Crystal, Symmetry, System, Functional, Remark, Result
monoclinic IrNF2, C2/m, -, ML-r2SCAN+U+rVV10, -, hole effective mass mp* 1.8 m₀
amorphous Y59La41 oxide, -, -, ML-r2SCAN+rVV10, a learned potential made the glass, ΔE_form -3.7 eV per atom
solid solution of cadmium in rhodium at a temperature of 600 K, -, -, ML-r²SCAN, -, free energy of grain boundary segregation -0.6 eV
interface of InGaAs (In content 12.5%) with Al0.1875Ga0.8125As0.125Sb0.875 (substrate: Al0.25Ga0.75As(110)), -, -, ML-HSE06 with spin–orbit coupling, this method failed a lab check, valence band lineup (In0.125Ga0.875As measured from Al0.1875Ga0.8125As0.125Sb0.875) -0.9 eV
Ca3Ti2O5F4, I4/mmm, (100) surface, ML-r²SCAN, -, γ_surf 0.9 J m-2
BL MgGa2Se4, -, -, ML-r2SCAN+rVV10, this method failed a lab check, work of separation 0.25 J m-2
monoclinic Ta2O5 (tantalum(V) oxide), C2/m, -, ML-HSE06, -, estimated band-gap energy 4.1 eV
AlGaAs2(001) with a tungsten diboride overlayer, -, -, ML-r²SCAN, -, interfacial energy σ 1.9 J m-2
diamond(111) with a lanthanum dicarbide overlayer, -, -, ML-r2SCAN with HSE06 band edges, this method failed a lab check, n-SBH 4.1 eV
Zr2InN(0001) on silicon carbide (110) [F-43m], -, -, ML-r2SCAN+rVV10 with HSE06 band edges, this method failed a lab check, n-SBH 0.4 eV
amorphous Al0.4Y0.38Sr0.22O1.39, -, -, ML-r²SCAN, a learned potential made the glass, estimated bandgap with tail states 4.0 eV
monoclinic Ca2Sc4Cd2GeTe12, P2, -, ML-HSE06, -, estimated band-gap energy 0.6 eV